These calculated values have been blurred a little, so none is exact

{"formula": "monoclinic HfO2", "case": "nitrogen substituting for oxygen next to a Li_i interstitial", "xc": "approximate HSE06", "remark": "N_O–Li_i(+5) may not be converged", "stabilization energy of the pair in N_O(+4) + Li_i(+1) → N_O–Li_i(+5) [eV]": -0.55}